Estimated by a model fitted to DFT

Calculations on Hf migration by the interstitial mechanism in Ge [Fd-3m] (diamond-cubic, charge +2) with estimated hybrid DFT (HSE06) yield a migration barrier of 1.53 eV.
Calculations on the As–vacancy pair moving on the O sublattice in aluminum oxide [C2/m] (θ-phase, +1 charge state) with estimated hybrid DFT (HSE06) yield a migration barrier of 3.36 eV.